Machine-learning estimates, not calculations

| Compound | Theory | Remark | Result |
|---|---|---|---|
| interface between Sr(001) and TaN-terminated TaN(10−11) (tungsten carbide type) | estimated r2SCAN+rVV10 | this method has passed no lab check, and failed one on pairs that react | separation work 2 J/m^2 |
| cubic AgCl(100) on a trigonal SrMg2Sb2(0001) substrate | estimated r2SCAN+rVV10 | - | ideal work of separation (W_sep) 1 J/m^2 |